Estimates, from a fitted model

IrO possesses an ML-estimated coefficient of linear thermal expansion of 1.8 10⁻⁶/K.
Cd0.9Zn0.1GeAs2 possesses an ML-estimated coefficient of linear thermal expansion of 4.0 10⁻⁶/K.